Rough figures, taken from calculations and perturbed at random.

For the Cl$_\text{O}$-Sr$_\text{Zr}$ associate in monoclinic ZrO$_{2}$, approximate HSE06 gives the metastable transition level below conduction band (0/-1) as 4.06 eV.
For a system consisting of Br as an interstitial at the interface of Si0.75Ge0.25 on Si(110) (1.19×10¹⁴ per cm²) (remark: another sort of site lies lower; the alloy is an ordered stand-in), the approximate HSE06 segregation energy (from the interior of Si0.75Ge0.25) is about 0.0 eV.
Evaluating the unrelaxed work of separation for crystalline Ti3ScC4 on amorphous HfO2 (remark: a learned potential made the glass) with approximate r2SCAN gives about 3.9 J/m².
We consider the Ca$_\text{Al}$-S$_\text{N}$ associate in wurtzite AlN (P6$_{3}$mc), for which the approximate HSE06 binding energy (positive if they attract) (Ca_Al(0) + S_N(+1) → Ca_Al–S_N(+1)) is about -0.33 eV.
Here the hole barrier for the V$_{2}$C/3C-SiC (110) contact (remark: this method failed its lab check) is given by approximate r2SCAN with HSE06 band edges as 1.76 eV.
The approximate HSE06 value of the segregation energy (from the interior of In0.5Ga0.5As) for magnesium sitting on gallium or indium sites where the In$_{0.5}$Ga$_{0.5}$As layer meets the underlying InP(001) (areal density 1.43 × 10¹⁴ cm⁻²) is 0.1 eV.
The table lists the approximate HSE06 binding energy (positive if they attract) (Fermi level at the conduction band's bottom) for the C$_\text{S}$-C$_\text{S}$ associate in molybdenite (MoS$_{2}$) (P6$_{3}$/mmc) as 0.35 eV.
The approximate r2SCAN metastable transition level above valence band (0/-1) for F on O's site next to Li on Be's site in wurtzite BeO (P63mc) is 8.03 eV.
What does approximate r2SCAN give for the migration barrier (within the (0 0 1) plane) of interstitial Li diffusion in YOF (R$\bar{3}$m, rhombohedral, q=+1) (remark: The lowest form's or the saddle's largest moves, in the smaller cell and then in HSE06, add up to over 0.8 Å, so HSE06's value is less sure)? about 1.8 eV.
Next is Cu in an interfacial interstitial site of the Ge-on-Si(110) heterostructure (areal density 1.59 × 10¹⁴ cm⁻²) (remark: another sort of site lies lower), where approximate r2SCAN puts the segregation energy (from the interior of Ge) at about -0.39 eV.
Approximate r2SCAN puts the transition level above valence band (-4/-5) for the V$_\text{Si}$-O$_\text{i}$ associate in β-Si$_{3}$N$_{4}$ (P6$_{3}$/m) (remark: v_Si–O_i(-4) may not be converged; the host may rearrange around v_Si–O_i(-5); v_Si–O_i(-5) may not be converged; v_Si–O_i can rearrange into a lower defect) at about 3.30 eV.
Next is F on N's site next to O on N's site in wurtzite GaN (P63mc), where approximate r2SCAN puts the binding energy (positive if they attract) (F_N(0) + O_N(+1) → F_N–O_N(+1)) at about 0.3 eV.
